Neural-network predictions for known or invented materials.

ML-r2SCAN+rVV10 run on amorphous Mo oxide (remark: a learned potential made the glass) finished: dens. = 4.57 g/cm3
ML-r2SCAN+rVV10 run on melt-quenched amorphous Sc2O3-doped Y2O3 (18 mol% Sc2O3) (remark: a learned potential made the glass) finished: dens. = 4.90 g/cm3
ML-r²SCAN run on a-Fe50Nb43P7 (remark: a learned potential made the glass) finished: dens. = 7.97 g/cm3
ML-r2SCAN+rVV10 run on melt-quenched amorphous Si0.62B0.14Sr0.13Zr0.11O0.43N0.91 (remark: a learned potential made the glass) finished: dens. = 3.35 g/cm3